P63/m Nb3S4(10-10) on R-3m PtCoO2(01-12)
functional: ML-r2SCAN+rVV10
remark: this method failed a lab check
work of separation: 1.8 J/m2

cubic BN (100) deposited on cubic ScB<sub>12</sub> (100)
functional: ML-r2SCAN+rVV10
remark: this method failed a lab check
work of separation: 4.5 J/m2

rhombohedral RbTbSe<sub>2</sub> (0001) deposited on cubic AlP (110)
functional: ML-r2SCAN+rVV10
remark: this method failed a lab check
work of separation: 0.2 J/m2

P63/mmc WSe2(0001) on P-3m1 Ge2As2Te5(0001)
functional: ML-r2SCAN+rVV10
remark: this method failed a lab check
work of separation: 0.3 J/m2